Estimates, from a fitted model

# ML-estimated fundamental gap [eV]; ML-estimated high-frequency dielectric constant; ML-estimated Debye temperature [K]; ML-estimated modulus of compression [GPa]; ML-estimated hardness H [GPa]
Na0.7Rb0.3YbSe2: 1.88, 5.5, 200, 44.3, 1.7
Cl0.9CsI2.1Tl0.84: 1.99, 4.5, 98, 11.3, 0.44
Bi2S1.8O1.2: 1.00, 14, 200, 68, 1.5
BaNa0.02Ag1.98GeS4: 2.05, 5.7, 210, 45.1, 1.9
In6Cu2SnGeTe13: 0.73, 11, 170, 31.6, 1.7
Ba3SiSe5: 2.88, 5.3, 200, 35.9, 2.2
Na0.98Tl0.02CrSe2: 1.21, 7.9, 280, 52, 2.3
Ti0.993Ta0.007O2: 3.21, 6.2, 760, 211, 8
Hg0.1Zn0.9S: 2.86, 5.3, 310, 75, 2.0
Ca2Si0.9Ge0.1S4: 3.47, 4.4, 340, 47.1, 2.9
CuIn0.56Al0.44Se2: 1.57, 7.1, 240, 63, 2.6
Cd0.91Hg0.09O: 2.28, 5.5, 310, 148, 3.6
La2Li2Si3S10: 3.53, 5.3, 300, 45.5, 3.2
Mn0.75Eu0.25ZnTe2: 1.52, 8, 190, 39.1, 1.5
SrZnCu2Se4: 1.17, 8, 220, 53, 1.8
KSbMo2O8: 3.08, 4.1, 250, 30.3, 2.7